Q: What does ML-r2SCAN give for Zr(SO₄)₂ [R3]?
A: The band gap pressure coefficient is 47 meV/GPa.

Q: What does ML-r²SCAN+rVV10 give for C₁₄H₁₆N₆NiO₄Re₂ [P1̄]?
A: The band gap pressure coefficient is -118 meV/GPa.

Q: What does ML-r²SCAN+rVV10 give for Te₄H₁₀BaN₈O₆ [P1̄]?
A: The band gap pressure coefficient is -110 meV/GPa.

Task: estimate the ML-r²SCAN+U result for ZrCd₇Fe₁₅F₄₉ [P4₃22].
Answer: band gap pressure coefficient 5 meV/GPa

Q: What does ML-r2SCAN give for Ba₄LaIrO₈ [Cmmm]?
A: The band gap pressure coefficient is -10 meV/GPa.

Q: What does ML-r²SCAN+rVV10 give for CaBi₂O₄ [C2/m]?
A: The band gap pressure coefficient is -35 meV/GPa.

Q: What does ML-r2SCAN give for Na₂P₂Se₆ [P2₁/m]?
A: The band gap pressure coefficient is -46 meV/GPa.

Task: estimate the ML-r²SCAN+rVV10 result for CaMg₇Bi₁₆O₃₂ [C2/m].
Answer: band gap pressure coefficient -36 meV/GPa